# Learned estimates of DFT results

When Nb on Hf's site in HfSiO4 [I41/amd] is calculated with ML-HSE06 (remark: further charges may be stable), the transition level above valence band (+1/0) is 3.6 eV.
When a H vacancy (V_H) in BaHTa3O9 [P21/c] is calculated with ML-HSE06 (remark: further charges may be stable), the transition level above valence band (+1/0) is 1.1 eV.
When F substituting for O (F_O) in Mn2FeTa6O18 [C2/m] is calculated with ML-HSE06 (remark: further charges may be stable), the transition level above valence band (+1/0) is 2.6 eV.
We ran ML-r²SCAN with HSE06 band edges on a Te-on-Be antisite (Te_Be) in BeZnTe2 [Pmn21] (remark: further charges may be stable) and found that its transition level above valence band (+1/0) is 0.4 eV.
When the Ca self-interstitial (Ca_i) in NaCaPO4 [Pm] is calculated with ML-r²SCAN with HSE06 band edges (remark: further charges may be stable), the transition level above valence band (+1/0) is 5.9 eV.
We ran ML-DD-RSH-CAM on a N-on-Ge antisite (N_Ge) in Ba2Ge5N8 [Pmn21] (remark: further charges may be stable) and found that its transition level above valence band (+1/0) is 1.7 eV.
We ran ML-HSE06 on Se on Hg's site in Hg2ZnSe3 [Imm2] (remark: further charges may be stable) and found that its transition level above valence band (+1/0) is 0.2 eV.
When P on In's site in InP [P63mc] is calculated with ML-r²SCAN with HSE06 band edges (remark: further charges may be stable), the transition level above valence band (+1/0) is 1.0 eV.
We ran ML-r²SCAN+rVV10 with HSE06 band edges on P substituting for Si (P_Si) in Cu2CdSiTe2Se2 [Fmm2] (remark: further charges may be stable) and found that its transition level above valence band (+1/0) is 0.7 eV.
We ran ML-HSE06 on the Ag self-interstitial (Ag_i) in AgGaS2 [I-42d] (remark: further charges may be stable) and found that its transition level above valence band (+1/0) is 2.3 eV.
We ran ML-r²SCAN with HSE06 band edges on an As-on-In antisite (As_In) in SrInGaAs2 [P63mc] (remark: further charges may be stable) and found that its transition level above valence band (+1/0) is 0.1 eV.
We ran ML-HSE06 on interstitial Na in AgCdInSe3 [Cm] (remark: further charges may be stable) and found that its transition level above valence band (+1/0) is 0.7 eV.